Task: estimate the ML-r²SCAN+rVV10 with HSE06 band edges result for Ga(001) [Cmce] on NaBr(100) [Fm-3m] (remark: this method failed a lab check).
Answer: Schottky barrier to the conduction band 2.2 eV

Task: estimate the ML-r²SCAN+U result for PuSb4O12 in Im-3 (remark: without LO-TO splitting).
Answer: top zone-centre optical mode 806 cm-1

Task: estimate the ML-r²SCAN+U result for VCaBaF7 in P21/c.
Answer: estimated band-gap energy 1.9 eV

Task: estimate the ML-r²SCAN+U result for CuSr3O6 in Amm2.
Answer: E_f -2.0 eV atom⁻¹